Estimates from a network trained on simulations for known or invented materials:

amorphous SiO2/HfO2 with an oxide layer of 50% B and 50% In, at 3.6×10¹⁴ cations/cm² was studied in ML-r²SCAN (remark: a learned potential made the glass; this method failed a lab check; the HfO2 is largely crystalline), where its Vth change equals -0.12 V. CuSn intermetallic [No. 12] was studied in ML-r²SCAN, where its α_V/3 at 300 K equals 18 ppm/°C.